formula, space group, case, method, remark, result
monoclinic Sn2Zn2AsN3, C2, tin antisite on the zinc site (SnZn), ML-r2SCAN with HSE06 band edges, further charges may be stable, transition level above valence band (+1/0) 0.8 eV
TlGa(SeO4)2, R-3, -, ML-DFT-HSE06, -, estimated band gap 4.9 eV
a-Al0.56Hf0.29Ti0.15O1.72, -, -, ML-r2SCAN+rVV10, a learned potential made the glass, density 5.5 g/cm³
Rh with Zn in solid solution (400 K), -, -, ML-DFT-r2SCAN, -, free energy of segregation to grain boundaries -0.2 eV
cubic Ge(111) covered by orthorhombic CrB4(101), -, -, ML-r2SCAN+rVV10, this method failed a lab check, work of separation 2.2 J/m²
orthorhombic GaCr2ZnV2Ge2, Cmcm, -, "ML-r2SCAN, quasi-harmonic to first order", -, mean linear thermal expansion at 300 K by r2SCAN 14 10⁻⁶/K
GdO2At2, P-1, -, ML-r2SCAN+rVV10, -, mean electron effective mass 0.9 electron masses
ML MoSe2 with an a-Ta0.9Zr0.1O1.49N0.64 overlayer, -, -, ML-r2SCAN with hybrid band edges, a learned potential made the glass; this method failed a lab check, electron barrier 0.3 eV
(210)-oriented orthorhombic Ga2SrO4 surface, Pnma, -, ML-DFT-r2SCAN, -, surface energy 0.9 J/m²
zircon-structured ScPO4(100)–Bi(0001) interface, -, -, ML-r2SCAN+rVV10 with HSE06 band edges, -, electron barrier 1.9 eV
rhombohedral Al4CdAs3PSe, R3m, -, ML-DFT-r2SCAN, -, hole mass 0.7 m_e
hexagonal Pd2Si(10-10) contact to orthorhombic BaSi2O5(100), -, -, ML-r2SCAN+rVV10 with HSE06 band edges, this method failed a lab check, electron barrier 2.9 eV